At the ML-r2SCAN shifted to the HSE06 gap level, TlAl(CO3)2 (R-3, No. 148) shows a photovoltaic efficiency limit of a 0.5 μm film from direct optical transitions of 0 %.
According to ML-r2SCAN+rVV10 shifted to the HSE06 gap, Cs3NdY2Se6 (C2/m) has a photovoltaic efficiency limit of a 0.5 μm film from direct optical transitions of 2 %.
At the ML-r2SCAN+rVV10 shifted to the HSE06 gap level, Pa2O2Se2S (R-3m, No. 166) shows a photovoltaic efficiency limit of a 0.5 μm film from direct optical transitions of 28 %.
According to ML-r2SCAN+rVV10 shifted to the HSE06 gap, Sn2Au2ThSe5 (C2/m, No. 12) has a photovoltaic efficiency limit of a 0.5 μm film from direct optical transitions of 20 %.